Estimates, from a fitted model

Columns: ML-estimated energy gap [electron-volts]; ML-estimated atomic volume [Å³ per atom]
Ga$_{1.7}$Sb$_{0.3}$Te$_{0.3}$ is 0.70 23.5
Bi$_{3}$IO$_{5}$Pb is 2.08 19.55
K$_{3}$P$_{2}$Cu$_{3}$S$_{7}$ is 2.82 22.2
Al1.85In0.15HgSe4 is 2.37 25.4
K6ZnTe4 (P63mc, hexagonal) is 2.75 38.5
TlCr$_{0.61}$Sb$_{0.39}$Te$_{2}$ is 0.19 30.0
Ga0.2In0.8CuO2 (R-3m) is 2.27 13.06
rhombohedral CrAlO$_{2.91}$S$_{0.09}$ (R$\bar{3}$c) is 3.29 9.20
Cs2Rb3Sc3Se7 is 2.06 32.5
Te$_{1.6}$RuO$_{0.4}$ is 0.38 19.79
Ag$_{2}$TaKS$_{4}$ is 2.43 25.1
C$_{5}$H$_{6}$O$_{7}$La is 5.14 10.28
Zn$_{0.36}$Mg$_{0.64}$Ga$_{2}$O$_{4}$ is 4.90 10.31
V$_{0.21}$Si$_{0.0444}$Ge$_{0.6956}$O$_{2}$ is 3.43 12.92
Ti$_{2}$Nd$_{2}$S$_{2}$O$_{5}$ is 1.92 15.42
Ga1.91Cu0.09S2.95 is 2.64 21.4
Cs$_{2}$Mg$_{3}$S$_{4}$ is 4.36 27.4
Cu$_{2.1}$Zn$_{1.02}$Ge$_{0.77}$Si$_{0.2}$Se$_{3.8}$Te$_{0.2}$ is 1.44 21.9
Y4LiMnO8 is 2.72 12.96
orthorhombic NaHgI$_{3}$H$_{4}$S$_{2}$ (Pnma) is 2.63 24.8
triclinic SrGe$_{0.3}$Si$_{0.7}$O$_{3}$ (P$\bar{1}$) is 5.76 14.37
W$_{3}$Ti$_{2}$MgLi$_{4}$O$_{16}$ is 3.38 10.75
TaRb$_{3}$SeS$_{3}$ is 3.01 33.1
K2SnI5.8Br0.2 is 1.46 41.6
Na$_{0.2}$Li$_{2.8}$P is 2.13 15.38
Na2GeSO6 is 5.61 12.02
tetragonal Li$_{2}$ZnSiO$_{4}$ (I$\bar{4}$2m) is 6.03 10.18
LiMgAs$_{0.7}$V$_{0.3}$O$_{4}$ is 3.66 10.84
AgYGeO4 is 3.44 14.12
Eu$_{0.4}$Ba$_{0.6}$CoO$_{2.968}$ is 0.96 11.94
Dy$_{0.2}$InBi$_{0.8}$Te$_{3}$ is 0.40 32.7
BaO$_{4}$Sb$_{2}$ is 3.32 19.65